Formula & Symmetry & Theory & Shear modulus [GPa] \\
\hline
ScV3Ag2Se2O14 & P1 & ML-r2SCAN & 22.7 \\